At the ML-RPBE level, the (01-12) surface plane of Y3HfO6 in R-3 shows a N adsorption energy (RPBE) of -0.72 eV. At the ML-r²SCAN level, a film of crystalline W3Ti on amorphous ZrO2, interfacial oxygen 2 nm⁻² (remark: a learned potential made the glass; this method failed a lab check) shows an effective work function of the metal on the dielectric of 3.90 eV. At the ML-r²SCAN level, As in dilute solid solution in Pt (platinum) shows a solution enthalpy referenced to the pure solute element of 0.24 eV. According to ML-r²SCAN with HSE06 band edges, MoB on a Si(110) substrate, with Pd segregation (remark: this method failed a lab check) has a φBn of 0.60 eV. At the ML-r²SCAN and HSE06 level, marcasite sodium superoxide shows a static k value of 4.40. At the ML-r²SCAN level, Sc8AsP5 in I-4 shows a bulk modulus B0 of 96 GPa. At the ML-HSE06 level, La2MgHfO6 in P-4m2 shows an estimated band gap of 5.79 eV. At the ML-r²SCAN level, SrPt4As6 in C2/c (absolute temperature 300 K) shows a lattice contribution to thermal conductivity in the isotopically pure limit of 9.6 W m-1 K-1. At the ML-r²SCAN+rVV10 level, Cs6CeZr2Br16Cl8 in P4bm shows a formation energy of -1.79 eV/atom. At the ML-r²SCAN+rVV10 with HSE06 band edges level, the interface between Cd(0001) and α-cristobalite-type SiO2(111) shows a φBn of 4.55 eV. At the ML-BEEF-vdW, on RPBE's structures level, the (1 1 0) surface plane of WMn2B in Cmcm shows a BEEF-vdW adsorption energy of OH of -1.10 eV. At the ML-r²SCAN level, ZrC on an InGaAs2(110) substrate shows a specific interfacial energy of 0.41 J/m2. At the ML-r²SCAN level, Li6La2Y4GeSe13S in Pmm2 shows an average electron effective mass of 0.47 m0. According to ML-r²SCAN, SmCu4Al8 in I4/mmm has a formation energy of -0.34 eV/atom. At the ML-HSE06 level, amorphous Sb22Ga8S56Se14 (remark: a learned potential made the glass) shows an estimated electronic band gap ignoring tail states of 1.78 eV. At the ML-r²SCAN level, the (0001) surface plane of CuPd4Se8 in R-3m shows an E_vac − EF of 5.12 eV. At the ML-r²SCAN level, the (0 0 1) surface plane of Be2SiO4 (beryllium silicate) in Pmn2_1 shows an ionization potential of 7.79 eV. According to ML-r²SCAN+rVV10 with HSE06 band edges, Lu(10-10)/WS2(0001) (remark: this method failed a lab check) has a φBn of 0.57 eV. At the ML-r²SCAN level, MnNi15Al4 in P4/mmm shows a plasma energy of 3.72 eV. At the ML-r²SCAN level, Na2Mg3Cu3O12 in P4/mmm shows an estimated band gap of 0.00 eV. At the ML-r²SCAN level, Al2ZrO5 in P-1 shows an estimated band gap of 4.59 eV. At the ML-HSE06 + SOC level, the In0.8125Ga0.1875As/InAs0.3125P0.6875 interface (substrate: InP(001)) (remark: this method failed a lab check) shows a CBO (InAs0.3125P0.6875 relative to In0.8125Ga0.1875As) of 0.29 eV. According to ML-r²SCAN+U, Au2TeO2(SO4)2 in P2_1/c has a formation energy of -0.96 eV/atom. According to ML-HSE06 with spin-orbit coupling where it matters, averaged at 300 K, over all directions, CH7N9 in Pmmn has a ⟨mh*⟩ (HSE06) of 7.3 m0. According to ML-r²SCAN+rVV10 with HSE06 band edges, I4/mmm K2MgH4(001) on P-4m2 InGaAs2(001) [zincblende (100)], fit 2 has a VBO (K2MgH4 relative to InGaAs2) of -2.25 eV. According to ML-HSE06, LiCdInF6 in P4_2nm has an optical permittivity ε_opt of 2.19. According to ML-r²SCAN and r²SCAN+rVV10, HfO2I2·H2O in Pmn2_1 has an optical permittivity ε_opt of 4.20. At the ML-HSE06 level, the (0001) surface plane of RbYMgBr6 in P-31c (from the bulk band edges) shows an ionization potential of 6.66 eV. At the ML-r²SCAN+rVV10 level, the interface between CuAu(101) and Ta2O5(110) (remark: this method failed a lab check) shows a work of separation of 0.88 J/m2. According to ML-r²SCAN+rVV10 with HSE06 band edges, the 1T-TaSe2/BiOBr monolayer junction (remark: this method failed a lab check) has a φBn of 0.17 eV. At the ML-HSE06 level, an Al atom occupying a Si lattice site in alpha-calcium silicon nitride (remark: further charges may be stable) shows an acceptor ionization energy (0/−1) of 0.50 eV. According to ML-r²SCAN, Y2Ag3PtGa2 in P4/mmm has an estimated band gap of 0.00 eV.